Machine-learning estimates (not calculations).

Within ML-r2SCAN, a-Si0.96Ta0.04O1.347N0.449 (remark: a learned potential made the glass) is found to have a formation energy E_f of -2.35 eV per atom.
Within ML-r²SCAN+D3, a-Ge19Si17Te29Se35 (at.%) (remark: a learned potential made the glass) is found to have a formation energy E_f of -0.14 eV per atom.
a-(TiO2)0.528(SiO2)0.435(Ta2O5)0.036 was studied in ML-r2SCAN (remark: a learned potential made the glass), where its formation energy E_f equals -2.94 eV per atom.
a-Ga6As24Se70 (at.%) was studied in ML-r²SCAN+D3 (remark: a learned potential made the glass), where its formation energy E_f equals -0.07 eV per atom.
a-Ge44Si19Te22Se15 (at.%) was studied in ML-r²SCAN+D3 (remark: a learned potential made the glass), where its formation energy E_f equals 0.01 eV per atom.
Within ML-r²SCAN+D3, amorphous Si38Sb24Te3Se35 (remark: a learned potential made the glass) is found to have a formation energy E_f of -0.11 eV per atom.
Within ML-r²SCAN+D3, amorphous As9Te7S84 (remark: a learned potential made the glass) is found to have a formation energy E_f of 0.05 eV per atom.
Within ML-r2SCAN, a-(GeO2)0.851(Sc2O3)0.149 (remark: a learned potential made the glass) is found to have a formation energy E_f of -2.42 eV per atom.